Estimates, from a fitted model

# ML-estimated thermal conductivity [W/(m K)]; ML-estimated average volume per atom [Å³]; ML-estimated Young's modulus [GPa]; ML-estimated microhardness [GPa]
scandium tantalate (ScTaO4): 5.1 11.54 228 8.4
NdCuSeO: 2.22 17.50 93 3.62
Cu9V4O18F2 (P-1): 1.93 11.76 106 5.7
Li0.6K0.4F: 4.34 12.57 66 0.60
CoMg2CsTe2O10: 2.37 14.17 98 6.4
Ge3La: 18.0 21.6 97 2.19
MoZrN: 34.3 13.37 369 13.5
CsK5Te3: 1.29 46.4 15.6 0.377
Cd0.02Ba0.98Te: 3.24 41.8 44.9 1.07
Ag2MgI2Cl2: 0.303 28.6 19.0 0.74
Ag2RbI3: 0.164 37.7 13.6 0.390
CuGeAs2 (I-42d): 15.6 21.1 73 4.47
CoTmAs: 3.04 17.05 158 6.5
Bi2S5: 1.33 24.2 43.8 1.61
Er0.02Nd0.98B6.09: 66 9.96 254 24.5
AgNa2Rb2I5: 0.362 39.3 15.7 0.347
Ca5B2O6: 6.6 13.39 138 7.1
Sm5Pt4.7Al0.3O17.05: 4.37 12.37 203 11.3
Ti5Si2P2: 7.5 14.67 249 12.5
HfSe5: 3.38 25.6 33.7 1.79
Ni2MgF6: 6.6 10.99 129 3.95
Zn0.76Mg0.24Se: 5.00 23.4 66 1.61
FePtSb: 10.7 18.42 97 3.89
CoSbTe: 5.4 20.6 163 7.1
InAsSe3: 0.86 25.1 38.6 1.13
NdP2Pt2: 15.9 16.87 162 4.93
La2.964Pb0.036Fe5O12: 3.91 12.90 152 8.4
PdNb2O6: 5.00 11.76 164 8.3
Sr0.19Cd0.81F2: 1.54 13.49 80 1.87
magnesium selenate (MgSeO4): 5.2 12.03 111 4.85
KLiAg4Se3: 0.331 22.7 34.8 0.70